At the ML-DFT (r2SCAN) level, cubic lanthanum oxide (No. 206) (at 300 K) shows an isotopically pure lattice thermal conductivity of 6.6 W m-1 K-1.
According to ML-DFT (r2SCAN), tetragonal scandium arsenate (No. 82) (at 300 K) has an isotopically pure lattice thermal conductivity of 3.03 W m-1 K-1.
According to ML-DFT (r2SCAN), monoclinic CsGdP4O12 (No. 14) has an isotopically pure average lattice thermal conductivity at 300 K (r2SCAN, BTE) of 1.26 W m-1 K-1.
According to ML-DFT (r2SCAN), monoclinic Nd2ThInBiS8 (No. 6) (at 300 K) has an isotopically pure lattice thermal conductivity of 1.43 W m-1 K-1.
At the ML-r²SCAN+U level, tetragonal gadolinium platinum oxide (Gd2PtO4) (No. 138) (at 300 K) shows an isotopically pure lattice thermal conductivity of 6.9 W m-1 K-1.
According to ML-r²SCAN+rVV10, tetragonal GeSe4 (No. 81) has an isotopically pure average lattice thermal conductivity at 300 K (r2SCAN, BTE) of 1.61 W m-1 K-1.
According to ML-DFT (r2SCAN), cubic rubidium cadmium arsenide (RbCdAs) (No. 198) (at 300 K) has an isotopically pure lattice thermal conductivity of 0.93 W m-1 K-1.
According to ML-DFT (r2SCAN), triclinic Ce3MgSc4Ag3S13 (No. 2) (at 300 K) has an isotopically pure lattice thermal conductivity of 1.10 W m-1 K-1.
At the ML-DFT (r2SCAN) level, monoclinic LaYNb2Sn2O12 (No. 14) (at 300 K) shows an isotopically pure lattice thermal conductivity of 2.71 W m-1 K-1.
At the ML-DFT (r2SCAN) level, rhombohedral Ca4HfMgSi2S3O8 (No. 148) shows an isotopically pure average lattice thermal conductivity at 300 K (r2SCAN, BTE) of 1.49 W m-1 K-1.
According to ML-r²SCAN+U, CdNiCoF6 (P-31c) (at 300 K) has an isotopically pure lattice thermal conductivity of 5.0 W m-1 K-1.
At the ML-DFT (r2SCAN) level, orthorhombic Mg5Sc4Se8S3 (No. 56) (temperature: 300) shows an isotopically pure average lattice thermal conductivity at 300 K (r2SCAN, BTE) of 2.63 W m-1 K-1.
According to ML-DFT (r2SCAN), monoclinic Sr2TlN2Cl (No. 11) (at 300 K) has an isotopically pure lattice thermal conductivity of 1.92 W m-1 K-1.
At the ML-DFT (r2SCAN) level, orthorhombic gadolinium nickel oxide (Gd2Ni2O5) (No. 55) (at 300 K) shows an isotopically pure lattice thermal conductivity of 3.7 W m-1 K-1.
At the ML-DFT (r2SCAN) level, tetragonal silver indium tantalum telluride (AgIn2TaTe4) (No. 115) (temperature: 300) shows an isotopically pure average lattice thermal conductivity at 300 K (r2SCAN, BTE) of 0.66 W m-1 K-1.
At the ML-r²SCAN+rVV10 level, tetragonal cesium silver titanium sulfide (Cs2Ag2TiS4) (No. 132) (at 300 K) shows an isotopically pure lattice thermal conductivity of 1.03 W m-1 K-1.
At the ML-DFT (r2SCAN) level, orthorhombic Al8SiGe3Se4 (No. 36) shows an isotopically pure average lattice thermal conductivity at 300 K (r2SCAN, BTE) of 17.3 W m-1 K-1.
At the ML-DFT (r2SCAN) level, monoclinic GaS4N3 (No. 8) (at 300 K) shows an isotopically pure lattice thermal conductivity of 2.89 W m-1 K-1.
According to ML-r²SCAN+rVV10, monoclinic Ag4GeTe3 (No. 9) has an isotopically pure average lattice thermal conductivity at 300 K (r2SCAN, BTE) of 0.314 W m-1 K-1.
At the ML-DFT (r2SCAN) level, Rb5AlO4 (Pbca) (temperature: 300) shows an isotopically pure average lattice thermal conductivity at 300 K (r2SCAN, BTE) of 0.67 W m-1 K-1.
At the ML-DFT (r2SCAN) level, tetragonal ordered Mg1.5Zn1.5P2 (No. 137) (at 300 K) shows an isotopically pure lattice thermal conductivity of 1.80 W m-1 K-1.
At the ML-DFT (r2SCAN) level, tetragonal zinc indium telluride (Zn5In2Te8) (No. 119) shows an isotopically pure average lattice thermal conductivity at 300 K (r2SCAN, BTE) of 4.7 W m-1 K-1.
At the ML-DFT (r2SCAN) level, tetragonal ordered Sr0.5Ca1.5O3 (No. 130) shows an isotopically pure average lattice thermal conductivity at 300 K (r2SCAN, BTE) of 3.4 W m-1 K-1.
According to ML-r²SCAN+rVV10, Li2ZrSe2S (Immm) (at 300 K) has an isotopically pure lattice thermal conductivity of 3.06 W m-1 K-1.
At the ML-DFT (r2SCAN) level, orthorhombic lanthanum cerium silver selenide (La3CeAg4Se8) (No. 63) shows an isotopically pure average lattice thermal conductivity at 300 K (r2SCAN, BTE) of 0.74 W m-1 K-1.
According to ML-DFT (r2SCAN), tetragonal calcium cobalt cadmium oxide (CaCoCd30O32) (No. 123) (at 300 K) has an isotopically pure lattice thermal conductivity of 7.7 W m-1 K-1.
According to ML-DFT (r2SCAN), tetragonal Hf2Ni2AlBi intermetallic (No. 122) (at 300 K) has an isotopically pure lattice thermal conductivity of 10.1 W m-1 K-1.
According to ML-r²SCAN+rVV10, monoclinic CsBaAsS4 (No. 11) (at 300 K) has an isotopically pure lattice thermal conductivity of 0.52 W m-1 K-1.
At the ML-DFT (r2SCAN) level, orthorhombic Sr3HfZn2TeO10 (No. 19) shows an isotopically pure average lattice thermal conductivity at 300 K (r2SCAN, BTE) of 1.75 W m-1 K-1.
According to ML-r²SCAN+rVV10, InFeO3 (Pnma) (temperature: 300) has an isotopically pure average lattice thermal conductivity at 300 K (r2SCAN, BTE) of 3.7 W m-1 K-1.
At the ML-r²SCAN+rVV10 level, tetragonal SrCa2AsN (No. 123) (at 300 K) shows an isotopically pure lattice thermal conductivity of 4.1 W m-1 K-1.
According to ML-r²SCAN+rVV10, orthorhombic cesium zinc arsenide (Cs2ZnAs2) (No. 63) (temperature: 300) has an isotopically pure average lattice thermal conductivity at 300 K (r2SCAN, BTE) of 0.60 W m-1 K-1.